These calculated values have been blurred a little, so none is exact.

The approximate HSE06 + spin-orbit coupling electron barrier from the first layer into the second for an AlAs/AlP₀.₇₅As₀.₂₅ heterostructure on GaAs(001) is -0.60 eV.
With exchange and correlation described by approximate HSE06 + spin-orbit coupling, the electron barrier from the first layer into the second for an InP₀.₅As₀.₅/Al₀.₆₈₇₅In₀.₃₁₂₅As heterostructure on InP(001) is 0.81 eV.
Our approximate HSE06 + spin-orbit coupling estimate of the electron barrier from the first layer into the second for an Al₀.₈₇₅In₀.₁₂₅As/AlSb₀.₈₇₅As₀.₁₂₅ heterostructure on InP(001) is about 0.22 eV.
Approximate dielectric-dependent hybrid + spin-orbit coupling electron barrier from the first layer into the second for a KNb₀.₅Ta₀.₅O₃/LaGaO₃ heterostructure on SrTiO₃(001) (remark: this method failed a lab check: barrier for electrons): about 2.2 eV.
The approximate HSE06 + spin-orbit coupling electron barrier from the first layer into the second for a Hg₀.₅Mg₀.₅S₀.₀₆₂₅Se₀.₉₃₇₅/ZnTe heterostructure on GaSb(001) is 1.45 eV.
In the approximate HSE06 + spin-orbit coupling description of an In₀.₁₂₅Al₀.₅Ga₀.₃₇₅As₀.₅₆₂₅P₀.₄₃₇₅/In₀.₁₂₅Al₀.₆₈₇₅Ga₀.₁₈₇₅As₀.₃₁₂₅P₀.₆₈₇₅ heterostructure on GaAs(001), the electron barrier from the first layer into the second is -0.2 eV.
We consider Al0.4375Ga0.5625As/Al0.0625Ga0.9375As0.8125P0.1875 on GaAs(001), for which the approximate HSE06 + spin-orbit coupling electron barrier from the first layer into the second is about -0.8 eV.
If you need the electron barrier from the first layer into the second for an Al₀.₁₂₅In₀.₈₇₅As/InP₀.₂₅As₀.₇₅ heterostructure on GaSb(001), approximate HSE06 + spin-orbit coupling gives about 0.0 eV.
The approximate dielectric-dependent hybrid + spin-orbit coupling result for the electron barrier from the first layer into the second of a β-AlGaO₃/β-Al₁.₅In₀.₂₅Ga₀.₂₅O₃ heterostructure on β-Ga₂O₃(2̄01) is about 0.1 eV.
For a Ga₀.₁₈₇₅In₀.₈₁₂₅P/Ga₀.₅In₀.₅As heterostructure on InP(110), the electron barrier from the first layer into the second at the approximate HSE06 + spin-orbit coupling level of theory is -0.21 eV.
Modelling In0.875Al0.0625Ga0.0625P/GaAs0.5Sb0.5 on InP(001) with approximate HSE06 + spin-orbit coupling, one finds that the electron barrier from the first layer into the second is about 0.08 eV.
For an AlP₀.₁₂₅As₀.₈₇₅/In₀.₆₂₅Al₀.₃₇₅As₀.₃₇₅P₀.₆₂₅ heterostructure on GaAs(001), the electron barrier from the first layer into the second expected from approximate HSE06 + spin-orbit coupling is 0.21 eV.
The entry for a Ge/Ga₀.₆₈₇₅In₀.₃₁₂₅As heterostructure on Ge(110) (remark: this method failed a lab check: barrier for electrons) records the approximate HSE06 + spin-orbit coupling electron barrier from the first layer into the second as about -0.23 eV.
Approximate HSE06 + spin-orbit coupling puts the electron barrier from the first layer into the second for a GaSb₀.₅As₀.₅/In₀.₃₇₅Al₀.₁₈₇₅Ga₀.₄₃₇₅Sb heterostructure on InAs(001) at 0.13 eV.
